According to ML-GW (G0W0@r2SCAN), Ba2PuTcO6 in Fm-3m has an estimated bandgap energy of 1.52 eV.
At the ML-HSE06 level, orthorhombic Ge2Si3Se5 in No. 62 shows an estimated bandgap energy of 0.93 eV.
According to ML-DD-RSH-CAM, Cd2GaFeO5 in C2 has an estimated bandgap energy of 3.36 eV.
According to ML-HSE06, N3Te2 in Ibam has an estimated bandgap energy of 0.00 eV.
At the ML-HSE06 level, Gd5O4(SO3)2Br3 in C2/m shows an estimated bandgap energy of 4.96 eV.
At the ML-HSE06 level, triclinic CaCrP2O7 in No. 2 shows an estimated bandgap energy of 4.31 eV.
According to ML-HSE06, trigonal Ba2IrAuC in No. 164 has an estimated bandgap energy of 0.00 eV.
At the ML-GW (G0W0@r2SCAN) level, monoclinic Sc12Al11SbN24 in No. 6 shows an estimated bandgap energy of 2.47 eV.
According to ML-HSE06, monoclinic La4PtSeS2 in No. 10 has an estimated bandgap energy of 0.00 eV.
At the ML-HSE06 level, BaRaCeO4 in P1 shows an estimated bandgap energy of 4.04 eV.
At the ML-HSE06 level, triclinic Ca2Pt7O18 in No. 2 shows an estimated bandgap energy of 0.13 eV.
At the ML-HSE06 level, Si2B3O7N in R32 shows an estimated bandgap energy of 7.15 eV.
At the ML-HSE06 level, tetragonal Y2Pd4SbAs3 in No. 115 shows an estimated bandgap energy of 0.00 eV.
At the ML-HSEsol level, Ba3Na5Ca2Hf5Ta5O30 in P21/m shows an estimated bandgap energy of 4.51 eV.
At the ML-HSE06 level, trigonal In8PoTe4Se3Cl8 in No. 143 shows an estimated bandgap energy of 2.09 eV.
At the ML-HSE06 level, monoclinic CaVTe4 in No. 12 shows an estimated bandgap energy of 0.00 eV.
At the ML-DD-r2SCANH with spin-orbit coupling level, tetragonal Ag2PbF4 in No. 141 shows an estimated bandgap energy of 5.01 eV.
According to ML-HSE06, orthorhombic K2NaZr3O5 in No. 72 has an estimated bandgap energy of 0.00 eV.
At the ML-HSE06 level, Ni6SbAsP2 in P42mc shows an estimated bandgap energy of 0.00 eV.
According to ML-HSE06, monoclinic Ce25O30SeS19 in No. 5 has an estimated bandgap energy of 1.38 eV.
According to ML-HSE06, monoclinic Na2BaSiO4 in No. 11 has an estimated bandgap energy of 5.70 eV.
At the ML-HSE06 level, triclinic C16H14F3N3O3 in No. 2 shows an estimated bandgap energy of 3.74 eV.
At the ML-HSE06 level, monoclinic C12H10Cl3NO3S in No. 11 shows an estimated bandgap energy of 4.48 eV.
According to ML-HSE06, rhombohedral MgZnWMoN4 in No. 160 has an estimated bandgap energy of 0.79 eV.